| formula | space group | case | theory | remark | result |
|---|---|---|---|---|---|
| Co4Fe3IrPt8Si2 | C2/m | - | ML-r²SCAN, quasi-harmonic to first order | - | mean linear thermal expansion at 300 K by r2SCAN 10.0 10⁻⁶/K |
| a-Y9As41Te44Se6 | - | - | ML-HSE06 hybrid DFT | a learned potential made the glass | predicted gap without tail states 1.54 eV |
| Mg2SnSiAs4 | I-4 | interstitial H | an ML model of the study of a defect (r²SCAN+rVV10, against HSE06's band edges) | further charges may be stable | defect's formation energy in mid-gap, under the growth that favours it 1.63 eV |
| ordered MgBr0.5Cl1.5 | R-3m | sulfur dopant on a bromine site, at the chemical potential limit most favorable to the defect | ML-r²SCAN+rVV10 with HSE06 band edges | further charges may be stable | formation energy with Fermi level in mid gap 0.91 eV |
| Ba3In2O6 (001) [I4/mmm]/CdS (100) [F-43m], coincidence cell 2 | - | - | ML-r²SCAN+rVV10 | this method failed a lab check | work of separation 0.89 J/m² |
| At2HY (11-20) surface | P63/mmc | - | ML-r2SCAN meta-GGA | - | ionization energy 5.61 eV |
| KAgPuAt6 | P-31c | - | ML-r²SCAN+U | - | predicted band gap 0.44 eV |
| Fe2Zn (001) surface | P21/c | - | ML-r2SCAN meta-GGA | - | work function 4.23 eV |
| HgI3Na | P-1 | - | ML-r²SCAN+rVV10 | - | mean electron effective mass 0.59 m_e |
| a-Al2O3 covered by largely disordered Mg3Sc, with 4.5 O/nm² at the interface | - | - | ML-r2SCAN meta-GGA | a learned potential made the glass | unrelaxed work of separation 2.84 J/m² |
| amorphous Ta70Si22Al8 oxide | - | - | ML-r²SCAN with HSE06's shift | a learned potential made the glass; this method failed a lab check | predicted Tauc gap 4.85 eV |
| O10Sn3Ti2 | I-43m | - | ML-r2SCAN meta-GGA | - | mean linear thermal expansion at 300 K 3.1 ppm/K |